Approximate values from a learned model

[ML-r2SCAN+rVV10] orthorhombic PtO2(100)/rhombohedral Al2O3(0001) interface, lattice match 2: interfacial dipole = 1.0 eV
[ML-r²SCAN] FeAlGa2 in Cmme: ⟨ε_2^inter⟩ (800–2500 nm) = 17
[ML-r2SCAN+rVV10] Y2SSe2 in #160: m_h (∥ ab) = 1.5 m_e
[ML-r²SCAN] K2BaHfMo2O9 in #156, neutral vacant O site: change in net spin moment caused by a single vacancy = 0.02 μ_B
[ML-r2SCAN+rVV10] BeAl2S4 in #82: zone-center wavenumber ν_LO of the highest longitudinal mode = 589 1/cm
[ML-r²SCAN] LaScGa in #129: bulk modulus under hydrostatic loading = 52 GPa
[ML-r²SCAN] ScAu2Zn3 in #191: shear wave velocity = 2.2 km s⁻¹
[ML-r2SCAN shifted to the HSE06 gap] Ba3YUInN6 in C2/m: energy at which direct absorption first reaches 10 per micrometre = 2.8 eV